Estimates, from a fitted model

# ML-estimated elastic constant C11 [GPa]; ML-estimated room-temperature thermal conductivity [W/(m K)]
LaGa3O6 | 200 3.63
Ru0.9Te0.1O2 | 360 10.0
V2Ga2NiTe2O13 | 130 1.82
RbNbCdCl8 | 24 0.54
Li2O3 | 110 3.73
Cs7RbFe2SO9 | 48 0.72
NiBrF | 110 4.39
Pt3Si | 310 5.4
La0.95Ga0.05N0.94 | 190 3.19
NdTeF | 130 2.35
Nb0.75W0.25 | 290 70
tetragonal Rb3CoCl5 (No. 140) | 28 0.96
europium(III) iodide (EuI3) | 32 0.95
NdScSi4Ni4 | 230 27.5
Nb4.77Te3.8Se0.2 | 130 4.04
Sc0.75Y0.25H2 | 170 40.5